Surrogate-model predictions

Formula & Functional & Remark & Interfacial work of separation [J/m2] \\
\hline
chalcopyrite magnesium germanium arsenide (110)/cubic cadmium telluride (110) stack & ML-r2SCAN+rVV10 & - & 0.57 \\
cubic aluminum arsenide (111)A/antifluorite beryllium carbide (111) stack & ML-r2SCAN+rVV10 & - & 0.72 \\
C2/m TaSb2(001) on P4/mmm NbRu(101) & ML-r2SCAN+rVV10 & - & 3.81 \\
tetragonal niobium phosphide (001)/hafnium oxide (001) (Pbca) stack & ML-r2SCAN+rVV10 & this method failed a lab check: work of separation & 2.36 \\
rhombohedral nickel subsulfide (10-11)/L10 NbIr(101) stack & ML-r2SCAN+rVV10 & - & 2.69 \\
I4/mcm RbN3(001) on Pm-3m CsAu(110) & ML-r2SCAN+rVV10 & - & 0.38 \\
tetragonal dinickel boride (101)/tetragonal calcium molybdate (101) stack & ML-r2SCAN+rVV10 & this method failed a lab check: work of separation & 1.05 \\
orthorhombic chrome carbide (001)/cubic LaPt2(111) stack & ML-r2SCAN+rVV10 & - & 3.12 \\
P4/mmm TiAl(101) on Pnma ThS2(001) & ML-r2SCAN+rVV10 & this method failed a lab check: work of separation & 1.76 \\
orthorhombic thorium disulfide (100)/cubic zinc diselenide (100) stack & ML-r2SCAN+rVV10 & - & 0.53 \\
I4/mcm W5Si3(110) on Fd-3m NdPt2(110) & ML-r2SCAN+rVV10 & - & 3.72 \\
R-3c Ti2O3(0001) on C2/c Pd5B2(201) & ML-r2SCAN+rVV10 & - & 2.63 \\
Li(110) on NbSi2(0001) (C40 structure) & ML-r2SCAN+rVV10 & this method has passed no lab check, and failed one on pairs that react & 2.04 \\
tetragonal TiGa3(112)/orthorhombic SrCaSi(001) stack & ML-r2SCAN+rVV10 & this method failed a lab check: work of separation & 1.54 \\
tetragonal FeNi(001)/cubic cobalt monosilicide (110) stack & ML-r2SCAN+rVV10 & - & 3.97 \\
P-6m2 ZrTe(10-10) on Pm-3n Mo3Ge(110) & ML-r2SCAN+rVV10 & - & 2.24 \\